# Values estimated by a neural network for real and hypothetical materials

1. PbTiO3/BaSnO3 (substrate: Sr0.5Pb0.5HfO3(001)): an ML model of a dielectric-dependent hybrid+SOC (remark: this method failed a lab check) conduction band offset Ec(BaSnO3) − Ec(PbTiO3) -0.63 eV
2. Ba0.5Sr0.5Zr0.25Ge0.75O3/BiScO3 on SrTiO3(001): an ML model of a dielectric-dependent hybrid+SOC (remark: this method failed a lab check) conduction band offset Ec(BiScO3) − Ec(Ba0.5Sr0.5Zr0.25Ge0.75O3) 0.34 eV
3. LaScO3/Sr0.5Pb0.5HfO3 (substrate: YLuO3(001)): an ML model of a dielectric-dependent hybrid+SOC (remark: this method failed a lab check) conduction band offset Ec(Sr0.5Pb0.5HfO3) − Ec(LaScO3) -1.41 eV
4. BiYO3/LaScO3 on Ba0.5Pb0.5Hf0.5Ti0.5O3(001): an ML model of a dielectric-dependent hybrid+SOC (remark: this method failed a lab check) conduction band offset Ec(LaScO3) − Ec(BiYO3) 1.52 eV
5. Ba0.5Ca0.5SnO3/La0.5Bi0.5GaO3 (substrate: LaScO3(001)): an ML model of a dielectric-dependent hybrid+SOC (remark: this method failed a lab check) conduction band offset Ec(La0.5Bi0.5GaO3) − Ec(Ba0.5Ca0.5SnO3) 1.36 eV
6. Sr0.5Pb0.5Sn0.75Ti0.25O3/Sr0.5Pb0.5SnO3 (substrate: BaZr0.5Ti0.5O3(001)): an ML model of a dielectric-dependent hybrid+SOC (remark: this method failed a lab check) conduction band offset Ec(Sr0.5Pb0.5SnO3) − Ec(Sr0.5Pb0.5Sn0.75Ti0.25O3) -0.89 eV
7. PbZrO3/KTaO3 (substrate: CaTiO3(001)): an ML model of a dielectric-dependent hybrid+SOC (remark: this method failed a lab check) conduction band offset Ec(KTaO3) − Ec(PbZrO3) -0.46 eV
8. SrZr0.75Sn0.25O3/BaZrO3 (substrate: LaAl0.25Y0.75O3(001)): an ML model of a dielectric-dependent hybrid+SOC (remark: this method failed a lab check) conduction band offset Ec(BaZrO3) − Ec(SrZr0.75Sn0.25O3) -0.80 eV
9. β-(Al0.75Ga0.25)2O3/β-Al0.25In0.25Ga1.5O3 (substrate: β-Al0.75Ga1.25O3(001)): an ML model of a dielectric-dependent hybrid+SOC (remark: this method failed a lab check) conduction band offset Ec(β-Al0.25In0.25Ga1.5O3) − Ec(β-Al1.5Ga0.5O3) -1.38 eV
10. LaAl0.5Lu0.5O3/Ba0.5Sr0.5HfO3 (substrate: La0.5Bi0.5In0.5Y0.5O3(001)): an ML model of a dielectric-dependent hybrid+SOC (remark: this method failed a lab check) conduction band offset Ec(Ba0.5Sr0.5HfO3) − Ec(LaAl0.5Lu0.5O3) -1.05 eV
11. KNbO3/PbZrO3 (substrate: PbHfO3(001)): an ML model of a dielectric-dependent hybrid+SOC (remark: this method failed a lab check) conduction band offset Ec(PbZrO3) − Ec(KNbO3) 1.27 eV
12. SrTiO3/K0.5Na0.5SbO3 on LaIn0.25Y0.75O3(001): an ML model of a dielectric-dependent hybrid+SOC (remark: this method failed a lab check) conduction band offset Ec(K0.5Na0.5SbO3) − Ec(SrTiO3) -1.98 eV
13. Sr0.5Pb0.5SnO3/Ba0.5Ca0.5TiO3 (substrate: PbHf0.75Ti0.25O3(001)): an ML model of a dielectric-dependent hybrid+SOC (remark: this method failed a lab check) conduction band offset Ec(Ba0.5Ca0.5TiO3) − Ec(Sr0.5Pb0.5SnO3) -0.29 eV
14. β-AlIn0.25Ga0.75O3/β-In0.25Ga1.75O3 on β-AlGaO3(001): an ML model of a dielectric-dependent hybrid+SOC (remark: this method failed a lab check) conduction band offset Ec(β-In0.25Ga1.75O3) − Ec(β-AlIn0.25Ga0.75O3) -0.75 eV
15. Sr0.5Pb0.5Zr0.75Ti0.25O3/K0.5Na0.5NbO3 on NdScO3(001): an ML model of a dielectric-dependent hybrid+SOC (remark: this method failed a lab check) conduction band offset Ec(K0.5Na0.5NbO3) − Ec(Sr0.5Pb0.5Zr0.75Ti0.25O3) -1.36 eV
16. β-AlIn0.5Ga0.5O3/β-In0.25Ga1.75O3 on β-Al1.25In0.25Ga0.5O3(−201): an ML model of a dielectric-dependent hybrid+SOC (remark: this method failed a lab check) conduction band offset Ec(β-In0.25Ga1.75O3) − Ec(β-AlIn0.5Ga0.5O3) -0.31 eV
17. β-Al0.75In0.5Ga0.75O3/β-Al1.25Ga0.75O3 on β-Al0.5In0.5GaO3(010): an ML model of a dielectric-dependent hybrid+SOC (remark: this method failed a lab check) conduction band offset Ec(β-Al1.25Ga0.75O3) − Ec(β-Al0.75In0.5Ga0.75O3) 1.11 eV
18. LaScO3/Sr0.5Ca0.5Zr0.75Ti0.25O3 (substrate: BiScO3(001)): an ML model of a dielectric-dependent hybrid+SOC (remark: this method failed a lab check) conduction band offset Ec(Sr0.5Ca0.5Zr0.75Ti0.25O3) − Ec(LaScO3) -1.76 eV
19. β-Al0.75In0.5Ga0.75O3/β-(In0.125Ga0.875)2O3 (substrate: β-Al1.25In0.5Ga0.25O3(010)): an ML model of a dielectric-dependent hybrid+SOC (remark: this method failed a lab check) conduction band offset Ec(β-In0.25Ga1.75O3) − Ec(β-Al0.75In0.5Ga0.75O3) -0.20 eV
20. β-Al0.5In0.25Ga1.25O3/β-Al1.25In0.25Ga0.5O3 (substrate: β-Al1.5Ga0.5O3(010)): an ML model of a dielectric-dependent hybrid+SOC (remark: this method failed a lab check) conduction band offset Ec(β-Al1.25In0.25Ga0.5O3) − Ec(β-Al0.5In0.25Ga1.25O3) 0.56 eV
21. SrHf0.5Ti0.5O3/PbSnO3 on SrTiO3(001): an ML model of a dielectric-dependent hybrid+SOC (remark: this method failed a lab check) conduction band offset Ec(PbSnO3) − Ec(SrHf0.5Ti0.5O3) -0.82 eV
22. PbTiO3/BiScO3 on GdYO3(001): an ML model of a dielectric-dependent hybrid+SOC (remark: this method failed a lab check) conduction band offset Ec(BiScO3) − Ec(PbTiO3) 0.92 eV
23. β-(Al0.25Ga0.75)2O3/β-Al0.5In0.25Ga1.25O3 (substrate: β-Al0.75In0.5Ga0.75O3(−201)): an ML model of a dielectric-dependent hybrid+SOC (remark: this method failed a lab check) conduction band offset Ec(β-Al0.5In0.25Ga1.25O3) − Ec(β-Al0.5Ga1.5O3) 0.00 eV
24. β-(Al0.25Ga0.75)2O3/β-Al0.5In0.25Ga1.25O3 (substrate: β-Al0.25Ga1.75O3(−201)): an ML model of a dielectric-dependent hybrid+SOC (remark: this method failed a lab check) conduction band offset Ec(β-Al0.5In0.25Ga1.25O3) − Ec(β-Al0.5Ga1.5O3) -0.09 eV